A fitted model's guesses (not calculations).

Task: estimate the ML-r²SCAN+rVV10 with HSE06 band edges result for barium incorporated on the potassium sublattice in K<sub>9</sub>Ca<sub>4</sub>Mg<sub>2</sub>Br<sub>3</sub>O<sub>9</sub> (space group Pm-3m, #221) (in the growth regime where the defect forms most readily) (remark: further charges may be stable).
Answer: formation energy for E<sub>F</sub> in the middle of the band gap -0.21 eV

Task: estimate the ML-r²SCAN+rVV10 with HSE06 band edges result for Ag on In's site in ScInTe3 (space group Cmc21) (in the growth that favours it most) (remark: further charges may be stable).
Answer: formation energy for E<sub>F</sub> in the middle of the band gap 0.57 eV

Q: What does an ML model of the study of a defect (r²SCAN, against HSE06's band edges) give for hydrogen at an interstitial site in LiNb<sub>3</sub>Cl<sub>8</sub> (space group Cmce, #64) (remark: further charges may be stable)?
A: The ΔH<sub>f</sub> of the defect at E<sub>F</sub> = E<sub>VBM</sub> + E<sub>g</sub>/2 in its most favorable growth limit is 1.19 eV.

Task: estimate the ML-r²SCAN with HSE06 band edges result for Si vacancy in Si2CO6 (space group I4/m) (in the growth that favours it most) (remark: further charges may be stable).
Answer: formation energy for E<sub>F</sub> in the middle of the band gap 5.20 eV

Q: What does ML-r²SCAN+rVV10 with HSE06 band edges give for Sb on Sn's site in MgSnAs2 (space group I-42d) (in the growth that favours it most) (remark: further charges may be stable)?
A: The formation energy for E<sub>F</sub> in the middle of the band gap is 0.66 eV.

Task: estimate the ML-r²SCAN with HSE06 band edges result for interstitial O in Y2Mo3O12 (space group Pbcn) (in the growth that favours it most) (remark: further charges may be stable).
Answer: formation energy for E<sub>F</sub> in the middle of the band gap 2.36 eV

Q: What does ML-r²SCAN with HSE06 band edges give for Sb on Ge's site in Be2GeSiP4 (space group I-4) (in the growth that favours it most) (remark: further charges may be stable)?
A: The formation energy for E<sub>F</sub> in the middle of the band gap is 0.98 eV.

Q: What does ML-r²SCAN with HSE06 band edges give for a tantalum-on-calcium antisite defect in Ca<sub>12</sub>Ta<sub>10</sub>Mn<sub>8</sub>O<sub>45</sub> (space group P-1, #2) (in the growth regime where the defect forms most readily) (remark: further charges may be stable)?
A: The formation energy for E<sub>F</sub> in the middle of the band gap is 1.62 eV.

Task: estimate the ML-r²SCAN+rVV10 with HSE06 band edges result for beryllium incorporated on the indium sublattice in CuInGeSe<sub>4</sub> (space group I-4, #82) (in the growth regime where the defect forms most readily) (remark: further charges may be stable).
Answer: formation energy for E<sub>F</sub> in the middle of the band gap 0.29 eV

Q: What does ML-r²SCAN with HSE06 band edges give for chlorine incorporated on the oxygen sublattice in hexagonal perovskite Ba<sub>5</sub>Ta<sub>4</sub>O<sub>15</sub> (in the growth regime where the defect forms most readily) (remark: further charges may be stable)?
A: The formation energy for E<sub>F</sub> in the middle of the band gap is 0.49 eV.

Q: What does ML-r²SCAN with HSE06 band edges give for O vacancy in CaZn4O5 (space group P3m1) (in the growth that favours it most) (remark: further charges may be stable)?
A: The formation energy for E<sub>F</sub> in the middle of the band gap is -0.49 eV.

Q: What does ML-r²SCAN+rVV10 with HSE06 band edges give for fluorine incorporated on the sulfur sublattice in BiInS<sub>3</sub> (space group P2<sub>1</sub>/m, #11) (in the growth regime where the defect forms most readily) (remark: further charges may be stable)?
A: The formation energy for E<sub>F</sub> in the middle of the band gap is 0.09 eV.